At the ML-r2SCAN with HSE06's shift level, a-As<sub>19</sub>Se<sub>56</sub>Si<sub>25</sub> (remark: a learned potential made the glass; this method failed a lab check) shows a predicted E<sub>g</sub> (Tauc) of 2.10 eV. According to ML-r2SCAN with HSE06's shift, amorphous HfO2-Sc2O3-TiO2 (32.7 mol% TiO2 and 17 mol% Sc2O3, balance HfO2) (remark: a learned potential made the glass; this method failed a lab check) has a predicted E<sub>g</sub> (Tauc) of 4.36 eV. At the ML-r2SCAN with HSE06's shift level, amorphous Si53Mn38B9 oxide (remark: a learned potential made the glass; this method failed a lab check) shows a predicted E<sub>g</sub> (Tauc) of 4.08 eV. At the ML-r2SCAN with HSE06's shift level, a-ZrSiHfO<sub>x</sub>N<sub>y</sub> (Zr:Si:Hf = 52:25:23, O:N = 50:50) (remark: a learned potential made the glass; this method failed a lab check) shows a predicted E<sub>g</sub> (Tauc) of 3.32 eV. According to ML-r2SCAN with HSE06's shift, a-Ga<sub>19</sub>Se<sub>37</sub>Si<sub>13</sub>Te<sub>31</sub> (remark: a learned potential made the glass; this method failed a lab check) has a predicted E<sub>g</sub> (Tauc) of 1.18 eV. At the ML-r2SCAN with HSE06's shift level, a-B<sub>0.4</sub>Nb<sub>0.4</sub>Ta<sub>0.14</sub>Si<sub>0.06</sub>O<sub>2.07</sub> (remark: a learned potential made the glass; this method failed a lab check) shows a predicted E<sub>g</sub> (Tauc) of 4.43 eV. According to ML-r2SCAN with HSE06's shift, amorphous Y83Si17 oxynitride with 50% N (remark: a learned potential made the glass; this method failed a lab check) has a predicted E<sub>g</sub> (Tauc) of 3.30 eV. According to ML-r2SCAN with HSE06's shift, a-B<sub>0.65</sub>Ba<sub>0.24</sub>Ta<sub>0.11</sub>O<sub>1.49</sub> (remark: a learned potential made the glass; this method failed a lab check) has a predicted E<sub>g</sub> (Tauc) of 5.61 eV. According to ML-r2SCAN with HSE06's shift, a-Ga<sub>17</sub>Ge<sub>36</sub>S<sub>21</sub>Sb<sub>26</sub> (remark: a learned potential made the glass; this method failed a lab check) has a predicted E<sub>g</sub> (Tauc) of 0.42 eV. According to ML-r2SCAN with HSE06's shift, amorphous Zr87Bi13 oxide (remark: a learned potential made the glass; this method failed a lab check) has a predicted E<sub>g</sub> (Tauc) of 4.43 eV. According to ML-r2SCAN with HSE06's shift, amorphous Zn49Si31W20 oxide (remark: a learned potential made the glass; this method failed a lab check) has a predicted E<sub>g</sub> (Tauc) of 4.40 eV. At the ML-r2SCAN with HSE06's shift level, a-As<sub>41</sub>Ge<sub>18</sub>Se<sub>41</sub> (remark: a learned potential made the glass; this method failed a lab check) shows a predicted E<sub>g</sub> (Tauc) of 1.26 eV.